| crystal | method | remark | formation energy per atom [eV atom⁻¹] |
|---|---|---|---|
| amorphous Al2O3–MgO–WO3–SiO2 (22 mol% Al2O3, 41.5 mol% MgO, 20.7 mol% WO3, 15.9 mol% SiO2) | ML-DFT (r2SCAN) | a learned potential made the glass | -2.84 |